Approximate values: calculated results with some random noise added.

Approximate HSE puts the metastable charge-state transition level (2+/+) under the CBM for C on the N site paired with Mg on the Ga site (C_N–Mg_Ga) in alpha-gallium mononitride at 1.53 eV.
For Zn on the In site paired with interstitial F (Zn_In–Fᵢ) in bixbyite diindium trioxide (Ia3̄) (remark: Zn_In–F_i(0) can rearrange into a lower defect; the host may rearrange around Zn_In–F_i(0); Zn_In–F_i can rearrange into a lower defect; F_i can rearrange into a lower defect), the E_bind for neutral pair from neutral constituents (positive means attraction) expected from approximate HSE is 0.5 eV.
For reference, the approximate r²SCAN lowest calculated energy vs. the NN pair (charge -1, separation 2.52 Å) for a substitutional Mg impurity paired with a substitutional N impurity (Mg_C–N_C) in diamond (carbon) is 3.11 eV.
The charge-state transition level (+/0) referenced to the VBM obtained with approximate HSE for Al on the Ga site paired with Be on the Ga site (Al_Ga–Be_Ga) in beta-gallium sesquioxide (C2/m) is 0.9 eV.
Note on B in place of Ga or In at the interface of In0.5Ga0.5P on GaAs(001) (1.56×10¹⁴ per cm²): energy on the In site in the first atomic layer of In₀.₅Ga₀.₅P relative to the main interface site with approximate r²SCAN is 0.15 eV.
If approximate HSE is used for In on the Ga site paired with an As vacancy (In_Ga–V_As) in zincblende gallium monoarsenide (F4̄3m), the resulting metastable charge-state transition level (+/0) under the CBM is about 0.76 eV.
Within the approximate HSE approximation, the E_bind for Fermi energy at the conduction band edge (positive means attraction) for a substitutional Al impurity paired with a substitutional Pt impurity (Al_Si–Pt_Si) in c-elemental silicon takes the value 0.10 eV.
Method: approximate PBE0; property: E_bind for Sc_Mg⁺ + V_Mg⁺ ⇌ (Sc_Mg-V_Mg)²⁺ (positive means attraction); structure: Sc on the Mg site paired with a Mg vacancy (Sc_Mg–V_Mg) in rocksalt magnesium monoxide; value: -0.14 eV.
If approximate r²SCAN is used for Ba on the Hf site paired with Lu on the Hf site (Ba_Hf–Lu_Hf) in baddeleyite-type hafnium(IV) oxide, the resulting lowest calculated energy vs. the NN pair (charge -3, separation 4.54 Å) is -0.12 eV.
The predicted energy barrier for three-dimensional migration for V_Mo-mediated Ti_Mo diffusion in cubic molybdenum (Im3̄m, bcc), using approximate r²SCAN, is about 1.6 eV.
Approximate HSE | P on the Si site paired with a Si vacancy (P_Si–V_Si) in zincblende SiGe (compositionally ordered alloy) (remark: P_Si–v_Si(+1) can rearrange into a lower defect; P_Si–v_Si can rearrange into a lower defect) | charge-state transition level (+/0) under the CBM | about 1.12 eV
Modelling the 4H-SiC(0001̄)/TaNi₂Ga interface (remark: this method failed its lab check) with approximate r2SCAN with HSE06 band edges, one finds that the barrier height ΦBn is 1.20 eV.
Note that the approximate r²SCAN metastable charge-state transition level (3−/4−) referenced to the VBM for Sr on Zr's site next to Sr on Zr's site in monoclinic ZrO2 (P21/c) is about 1.1 eV.
System: largely disordered HfTl in contact with a-ZrO₂, with 4.5 interfacial O atoms per nm² (remark: a learned potential made the glass); functional: approximate r²SCAN; work of adhesion Wad for rigid separation: about 4.28 J/m^2.
